Estimates, from a fitted model

# ML-estimated bandgap [eV]; ML-estimated melting temperature [K]; ML-estimated θ_D [K]; ML-estimated shear modulus [GPa]
In<sub>2</sub>Se<sub>2.38</sub>Te<sub>0.62</sub>, 1.5 1093 170 12.6
Cu<sub>3</sub>PS<sub>0.9</sub>Si<sub>2.1</sub>Se, 1.8 1183 340 41.6
Cs<sub>2</sub>Te<sub>2</sub>Zn, 3.1 1025 120 7.4
As<sub>8</sub>Cd<sub>3</sub>Si<sub>3</sub>Te<sub>3</sub>, 1.1 994 210 22.9
Lu<sub>0.92</sub>Pr<sub>0.08</sub>PO<sub>4</sub>, 8.5 1921 480 67
K0.05Al0.95Cl3, 6.9 457 230 8.6
Sm0.3Nd0.7N, 1.3 2377 410 83
GaAs0.79Bi0.21, 0.49 1100 290 39.1
Yb<sub>2</sub>Se<sub>2.98</sub>O<sub>0.02</sub>, 1.5 1766 200 26.3
Sm0.25Bi0.75VO4, 2.6 1304 320 35.8
HgBr0.75Cl1.25, 3.8 509 110 6.3
Ba<sub>1.95</sub>Mn<sub>0.05</sub>ZnS<sub>3</sub>, 2.9 1588 250 25.9
PdSe<sub>1.95</sub>S<sub>0.05</sub>, 0.61 973 200 21.6
ZnHf<sub>0.1</sub>Ti<sub>0.9</sub>O<sub>3</sub>, 3.5 1621 540 77
NbCu<sub>0.75</sub>Ni<sub>0.25</sub>N<sub>2</sub>, 1.1 1674 440 75
K<sub>0.14</sub>Na<sub>0.86</sub>SbSe<sub>2</sub>, 1.5 822 180 12.2
Rb3.9K0.1EuI6, 3.1 892 110 6.3
OSTi, 1.2 1585 440 46.4
Ag<sub>3</sub>O<sub>3</sub>Y, 2.1 1334 240 25.0
HfSe<sub>0.08</sub>S<sub>1.92</sub>, 1.9 1730 230 27.2
BiClGdO<sub>4</sub>Sb, 2.2 1327 300 37.7
Ca3.47Tm0.53Bi3, 0.33 1607 190 23.1
GeTe0.48O0.52, 0.9 808 190 15.1
Cd<sub>9</sub>Cl<sub>2</sub>O<sub>18</sub>V<sub>4</sub>, 3.1 1388 310 27.9
Ag<sub>2</sub>GeS<sub>4</sub>Tl<sub>2</sub>, 2.1 850 160 11.5
O8P2Rb3Yb, 4.0 1545 340 31.4
BaSe<sub>6</sub>Zn<sub>5</sub>, 2.6 1497 250 25.1
CGe<sub>2</sub>N<sub>5</sub>Na<sub>3</sub>, 3.6 1053 410 29.2
InAlBr4, 3.9 440 110 4.41
CuO<sub>7</sub>Sc<sub>4</sub>, 2.9 2215 570 72
K0.85Rb0.15EuSnS4, 1.5 1119 190 12.8
Na<sub>1.9</sub>K<sub>0.1</sub>SiMoO<sub>6</sub>, 3.5 1073 430 31.5